Learned estimates of DFT results for real and hypothetical materials.

We ran ML-r²SCAN on orthorhombic MgCu₄F₁₂ (Amm2, orthorhombic) and found that its imaginary dielectric function ε2 (interband only) at 1.5 eV is 1.76.

When orthorhombic Ca₃Pt₄Ge₄ (Immm, orthorhombic) is calculated with ML-r²SCAN, the imaginary dielectric function ε2 (interband only) at 1.5 eV is 19.1.